Machine-learning estimates, not calculations

Q: What does ML-r2SCAN+rVV10 give for K(110) on ZnO(11−20) (wurtzite structure) (remark: this method failed a lab check: a work of adhesion's change between two substrates)?
A: The work of separation is 0.77 J/m².

Q: What does ML-r2SCAN+rVV10 give for a ruthenium aluminide (110)/Si-terminated 312 MAX-type titanium silicon carbide (0001) stack (remark: this method has passed no lab check, and failed one on pairs that react)?
A: The work of separation is 4.51 J/m².

Q: What does ML-r2SCAN+rVV10 give for a tetragonal tantalum arsenide (103)/fcc rhodium(100) stack?
A: The work of separation is 3.77 J/m².

Task: estimate the ML-r2SCAN+rVV10 result for Cmcm CsCuO(100) on Pca21 ZrO2(100).
Answer: work of separation 1.07 J/m²

Task: estimate the ML-r2SCAN+rVV10 result for a cubic germanium(110)/orthorhombic osmium diphosphide (010) stack.
Answer: work of separation 1.87 J/m²

Q: What does ML-r2SCAN+rVV10 give for a cubic iridium(111)/cubic sodium chloride (100) stack (remark: this method failed a lab check: work of separation)?
A: The work of separation is 0.53 J/m².

Task: estimate the ML-r2SCAN+rVV10 result for a monoclinic Ni₅Ge₃(100)/hexagonal Mo₂GaC(10-10) stack.
Answer: work of separation 2.67 J/m²

Task: estimate the ML-r2SCAN+rVV10 result for a tetragonal Hf₃Si₂(100)/trigonal calcium magnesium nitride (10-11) stack (remark: this method failed a lab check: work of separation).
Answer: work of separation 2.35 J/m²

Q: What does ML-r2SCAN+rVV10 give for I-4 Ni3P(101) on C2/m TaSb2(10-1)?
A: The work of separation is 1.89 J/m².

Q: What does ML-r2SCAN+rVV10 give for a tetragonal Nb₄O₅(101)/wurtz-stannite AgCd₂GaS₄(010) stack (remark: this method failed a lab check: work of separation)?
A: The work of separation is 1.53 J/m².

Task: estimate the ML-r2SCAN+rVV10 result for a cubic lead telluride (100)/rhombohedral LiRhO₂(10-14) stack.
Answer: work of separation 0.98 J/m²

Task: estimate the ML-r2SCAN+rVV10 result for a hexagonal neodymium(0001)/hexagonal zinc oxide (0001)A stack (remark: this method failed a lab check: work of separation).
Answer: work of separation 3.6 J/m²